Machine-learning estimates, not calculations

Formula  Case  Method  Remark  Transition level above valence band (-4/-6) [eV]
baddeleyite-type HfO2  N_i interstitial beside an extra, interstitial N atom  ML-HSE06  shallow levels aren't counted  4.27